Properties predicted by machine learning

Within ML-r²SCAN+rVV10, rhombohedral Hf5BiAs4 (space group R-3m, no. 166) (remark: probably metallic, and in good metals electrons carry most of the heat) is found to have a κ_L,min of 0.657 W m⁻¹ K⁻¹.
Within ML-r²SCAN, monoclinic Cr7Fe2SnC4 (space group C2/m, no. 12) (remark: probably metallic, and in good metals electrons carry most of the heat) is found to have a κ_L,min of 1.51 W m⁻¹ K⁻¹.
Within ML-r²SCAN, tetragonal Y3Lu3Zr2C8 (space group I4/mmm, no. 139) (remark: probably metallic, and in good metals electrons carry most of the heat) is found to have a κ_L,min of 1.16 W m⁻¹ K⁻¹.
orthorhombic BaLa10Sn7Bi (space group Cmc2_1, no. 36) was studied in ML-r²SCAN+rVV10 (remark: probably metallic, and in good metals electrons carry most of the heat), where its κ_L,min equals 0.389 W m⁻¹ K⁻¹.
monoclinic Cu3Au4Zn2 (space group C2/m, no. 12) was studied in ML-r²SCAN (remark: probably metallic, and in good metals electrons carry most of the heat), where its κ_L,min equals 0.627 W m⁻¹ K⁻¹.
orthorhombic Sc3Fe2Ge6 (space group Pnma, no. 62) was studied in ML-r²SCAN (remark: probably metallic, and in good metals electrons carry most of the heat), where its κ_L,min equals 1.00 W m⁻¹ K⁻¹.
Within ML-r²SCAN, monoclinic La3Ni4W2 (space group C2/m, no. 12) (remark: probably metallic, and in good metals electrons carry most of the heat) is found to have a κ_L,min of 0.567 W m⁻¹ K⁻¹.
Within ML-r²SCAN, orthorhombic LaYHfPt (space group Amm2, no. 38) (remark: probably metallic, and in good metals electrons carry most of the heat) is found to have a κ_L,min of 0.438 W m⁻¹ K⁻¹.
Within ML-r²SCAN, tetragonal TiCuAg3 (space group I4mm, no. 107) (remark: probably metallic, and in good metals electrons carry most of the heat) is found to have a κ_L,min of 0.726 W m⁻¹ K⁻¹.
Within ML-r²SCAN, cubic TiCo4Sn (space group F-43m, no. 216) (remark: probably metallic, and in good metals electrons carry most of the heat) is found to have a κ_L,min of 0.99 W m⁻¹ K⁻¹.
Within ML-r²SCAN, tetragonal As5P4S (space group I4/m, no. 87) (remark: probably metallic, and in good metals electrons carry most of the heat) is found to have a κ_L,min of 0.617 W m⁻¹ K⁻¹.
tetragonal Rh2UO6 (space group P4_2/mnm, no. 136) was studied in ML-r²SCAN, where its κ_L,min equals 1.27 W m⁻¹ K⁻¹.
Within ML-r²SCAN, monoclinic La5TiP6 (space group C2/m, no. 12) (remark: probably metallic, and in good metals electrons carry most of the heat) is found to have a κ_L,min of 0.746 W m⁻¹ K⁻¹.
orthorhombic CrMg2 (space group Pnma, no. 62) was studied in ML-r²SCAN (remark: probably metallic, and in good metals electrons carry most of the heat), where its κ_L,min equals 0.97 W m⁻¹ K⁻¹.
Within ML-r²SCAN, hexagonal La7Ag3 (space group P6_3mc, no. 186) (remark: probably metallic, and in good metals electrons carry most of the heat) is found to have a κ_L,min of 0.287 W m⁻¹ K⁻¹.
Within ML-r²SCAN, tetragonal TaFe4Ge4 (space group I4/m, no. 87) (remark: probably metallic, and in good metals electrons carry most of the heat) is found to have a κ_L,min of 0.812 W m⁻¹ K⁻¹.
Within ML-r²SCAN, tetragonal ordered LaMg0.5Zn1.5Au2 (space group P-4m2, no. 115) (remark: probably metallic, and in good metals electrons carry most of the heat) is found to have a κ_L,min of 0.414 W m⁻¹ K⁻¹.
Within ML-r²SCAN, tetragonal ScRh5As (space group P4/mmm, no. 123) (remark: probably metallic, and in good metals electrons carry most of the heat) is found to have a κ_L,min of 1.06 W m⁻¹ K⁻¹.
Within ML-r²SCAN, monoclinic Ac2C2Cl (space group C2/c, no. 15) (remark: probably metallic, and in good metals electrons carry most of the heat) is found to have a κ_L,min of 0.496 W m⁻¹ K⁻¹.
YBS3 (space group P21/c) was studied in ML-r²SCAN+rVV10, where its κ_L,min equals 0.91 W m⁻¹ K⁻¹.
ZnCd4Se5 (space group I-4) was studied in ML-r²SCAN+rVV10, where its κ_L,min equals 0.444 W m⁻¹ K⁻¹.
tetragonal Bi3ScTa4O16 (space group I-42m, no. 121) was studied in ML-r²SCAN, where its κ_L,min equals 1.05 W m⁻¹ K⁻¹.
Within ML-r²SCAN, Sr30YbAl5CoPd3 (space group P-62m) (remark: probably metallic, and in good metals electrons carry most of the heat) is found to have a κ_L,min of 0.291 W m⁻¹ K⁻¹.
monoclinic SrAg2HfF8 (space group P2_1/c, no. 14) was studied in ML-r²SCAN, where its κ_L,min equals 0.653 W m⁻¹ K⁻¹.
tetragonal Mg3AlRh2Au2 (space group I4/mmm, no. 139) was studied in ML-r²SCAN (remark: probably metallic, and in good metals electrons carry most of the heat), where its κ_L,min equals 0.84 W m⁻¹ K⁻¹.
Ca2AgAu (space group R3m) was studied in ML-r²SCAN+rVV10 (remark: probably metallic, and in good metals electrons carry most of the heat), where its κ_L,min equals 0.386 W m⁻¹ K⁻¹.
Mg2InPSe2 (space group P3m1) was studied in ML-r²SCAN+rVV10, where its κ_L,min equals 0.602 W m⁻¹ K⁻¹.
Within ML-r²SCAN, Cr6Si2O (space group P1) (remark: probably metallic, and in good metals electrons carry most of the heat) is found to have a κ_L,min of 1.38 W m⁻¹ K⁻¹.
Within ML-r²SCAN+rVV10, triclinic Se(AuH3)F4 (space group P-1, no. 2) is found to have a κ_L,min of 0.524 W m⁻¹ K⁻¹.
LaYGe (space group P4/nmm) was studied in ML-r²SCAN (remark: probably metallic, and in good metals electrons carry most of the heat), where its κ_L,min equals 0.524 W m⁻¹ K⁻¹.
hexagonal Ca4Ta11Si14Rh2 (space group P6_3/m, no. 176) was studied in ML-r²SCAN (remark: probably metallic, and in good metals electrons carry most of the heat), where its κ_L,min equals 1.03 W m⁻¹ K⁻¹.
Within ML-r²SCAN, Ca3Hf4Ga5Ge4 (space group Immm) (remark: probably metallic, and in good metals electrons carry most of the heat) is found to have a κ_L,min of 0.740 W m⁻¹ K⁻¹.